Estimated by a model fitted to DFT

Calculations on ScRh3(100) grown on SnTe(100) with surrogate r2SCAN+rVV10 (remark: this method failed a lab check: work of separation) yield a work of separation W_sep of 2.95 J/m^2.
With surrogate r2SCAN+rVV10, we obtain for P6/mmm SrPd5(10-10) on Fd-3m TiW(111) [bcc (111)] a work of separation W_sep of 5.4 J/m^2.
With surrogate r2SCAN+rVV10, we obtain for Fm-3m LaSe(100) on Cmcm CaTi2O4(001) a work of separation W_sep of 1.08 J/m^2.
Calculations on MnPt(110) grown on CaMg2Bi2(0001) with surrogate r2SCAN+rVV10 (remark: this method failed a lab check: work of separation) yield a work of separation W_sep of 1.76 J/m^2.
With surrogate r2SCAN+rVV10, we obtain for Pnnm NiSb2(101) on Pnma Nb2C(100) a work of separation W_sep of 2.5 J/m^2.
With surrogate r2SCAN+rVV10, we obtain for MnPt(101) grown on In2Ge2O7(110) (remark: this method failed a lab check: work of separation) a work of separation W_sep of 1.59 J/m^2.
Calculations on NbPd3(001) grown on YB6(110) with surrogate r2SCAN+rVV10 yield a work of separation W_sep of 3.96 J/m^2.
With surrogate r2SCAN+rVV10, we obtain for V2B3(010) grown on ZrGe2(010) a work of separation W_sep of 4.12 J/m^2.